Formula  Space group  Case  Functional  Remark  Result
(100) Sr2Sc2O5 surface  C2/m, #12  -  ML-DFT (r2SCAN)  -  ionization energy 4.59 eV
ZrNi2Ga/InAlAs2(001) Schottky contact  -  -  ML-r2SCAN with HSE06 band edges  this method failed a lab check  electron barrier 0.38 eV
MgS/Zn0.3125Cd0.6875S0.75Se0.25 heterojunction (substrate: ZnSe(001))  -  -  ML-HSE06 + SOC  this method failed a lab check  electron barrier from the first layer into the second -1.23 eV
(110) BaMo(NO4)2 surface  P-1, #2  from the bulk band edges  ML-r2SCAN+U  -  ionization energy 6.80 eV
Mg2PbTi(SO4)6  R3, #146  -  ML-r2SCANh  -  estimated band gap 3.17 eV
PbSn3O8  Cmmm, #65  Pb–Sn antisite pair, charge: 0  ML-DFT (r2SCAN)  -  energy to exchange two nearby atoms 0.15 eV
(102) Sr2RhAgC surface  P4/mmm, #123  -  ML-RPBE  -  adsorption energy of O by RPBE -1.18 eV
Rb3H5C5N8  R3m  -  ML-r2SCAN+rVV10  -  hole mass 11.9 m_e
Cu4HfTe4  P-43m, #215  -  ML-DFT (r2SCAN)  -  static permittivity 9.9
NaY(SO4)2  P21/m  -  ML-DFT (r2SCAN)  -  static permittivity 7.1
I-42d CuGaSe2(110) on Fm-3m Cs2ZrCl6(100)  -  -  ML-r2SCAN+rVV10  this method failed a lab check  work of separation 0.18 J/m²
V5Si3/ZnO(0001) Schottky contact  -  -  ML-r2SCAN with HSE06 band edges  this method failed a lab check  electron barrier -0.67 eV
HfZrSe4 in bilayer form  -  -  ML-r2SCAN+rVV10  this method failed a lab check  work of separation 0.285 J/m²
Mg8Co3RhV4O24  P-1  -  ML-DFT (r2SCAN)  -  bulk modulus 160 GPa
(101) KSbP2Se2S4 surface  Pm, #6  -  ML-RPBE  -  adsorption energy of O by RPBE 1.27 eV
BiNb7O19  P-6c2, #188  neutral missing oxygen atom (VO), O-rich  ML-DFT (r2SCAN)  -  defect formation energy 3.79 eV